Formula	Space group	System	Method	Remark	Result
Pa(110) [I4/mmm]/Ni3B(010) [Pnma]	-	-	ML-r2SCAN+rVV10	this method failed a lab check	work of separation 5.07 J/m²
HfClO4	P21/m, monoclinic	-	ML-r2SCAN+rVV10	-	estimated band gap 3.02 eV
Na2NiH4	I4/mmm, tetragonal	temperature: 300	ML-r2SCAN meta-GGA	-	mean lattice thermal conductivity with one isotope of each element at 300 K by the Boltzmann equation in r2SCAN 7.3 W/(m K)
Al0.4375Ga0.5625As/In0.0625Ga0.9375As0.1875P0.8125 on GaAs(110)	-	-	ML-HSE06 with spin–orbit coupling	this method failed a lab check	hole barrier from the first layer into the second 0.02 eV
MgMo2O4 (100)	Fd-3m, cubic	-	ML-r2SCAN+U	-	surface energy 1.73 J/m²
LaPd3Au2	P6/mmm, hexagonal	-	ML-r2SCAN meta-GGA	-	shear modulus 48.2 GPa
amorphous aluminum tellurium bismuth germanium oxide (Te/(Al+Te+Bi+Ge) = 0.35, Bi/(Al+Te+Bi+Ge) = 0.17, Ge/(Al+Te+Bi+Ge) = 0.12)	-	-	ML-r2SCAN+rVV10	a learned potential made the glass	density 5.27 g/cm³
ZnAsP	C2, monoclinic	-	ML-r2SCAN+rVV10	-	formation energy -0.20 eV per atom